Task: estimate the ML-r2SCAN result for Ca2Bi2O2S3 [C2/m, monoclinic].
Answer: high-frequency dielectric constant ε_∞ (r2SCAN) 7.48

Task: estimate the ML-r2SCAN+rVV10 with HSE06 band edges result for WSe2(0001) covered by TlErS2(0001) (remark: 4f levels left out).
Answer: E_v(film) - E_v(substrate) 0.95 eV

Q: What does ML-r2SCAN with hybrid band edges give for a-Al2O3 in contact with Si3Ge (remark: a learned potential made the glass; this method failed a lab check)?
A: The electron barrier height is 1.88 eV.

Q: What does ML-r2SCAN+D3 give for melt-quenched amorphous silicon-antimony-tellurium (41 at.% Si, 13 at.% Sb and 46 at.% Te) (remark: a learned potential made the glass)?
A: The ΔE_f is 0.03 eV atom⁻¹.

Q: What does ML-r2SCAN give for melt-quenched amorphous Ba14.9Sn14.2Ge9.2O61.7 (remark: a learned potential made the glass)?
A: The static dielectric constant is 12.5.

Q: What does ML-r2SCAN give for the (110) ScPd5Zn4 surface [P4/mmm, tetragonal]?
A: The electron work function is 4.43 eV.

Task: estimate the ML-HSE06 + spin-orbit coupling result for the interface of In0.8125Al0.1875As0.875P0.125 with In0.25Al0.25Ga0.5Sb, (001) orientation, at the in-plane lattice constant of InP (remark: this method failed a lab check).
Answer: E_c(second layer) - E_c(first layer) 0.70 eV

Q: What does ML-r2SCAN give for Cs21K3H16S4 [R3m, rhombohedral]?
A: The B_0 is 11.7 GPa.